Estimated by a model fitted to DFT

Compound; Method; Remark; Work of separation [J/m2]
ZrMo₂(111) grown on BeO(0001)B; ML-r2SCAN+rVV10; this method failed a lab check: work of separation; 2.87
SrF₂(110) grown on Ag₂SeO₄(011); ML-r2SCAN+rVV10; -; 0.72
MoN(112̄0) grown on SnNb₂O₆(100); ML-r2SCAN+rVV10; this method failed a lab check: work of separation; 1.64
TiN(100) grown on KPrS₂(101̄4); ML-r2SCAN+rVV10; this method failed a lab check: work of separation; 0.62
In(110) grown on CaZnF₄(001); ML-r2SCAN+rVV10; this method failed a lab check: work of separation; 0.28
Bi(0001) grown on NbP(101); ML-r2SCAN+rVV10; -; 1.07
Re(0001) grown on Ta₅Si₃(101); ML-r2SCAN+rVV10; -; 5.18
TaAs₂(101̄) grown on Zr₅Si₃(101̄0); ML-r2SCAN+rVV10; -; 3.06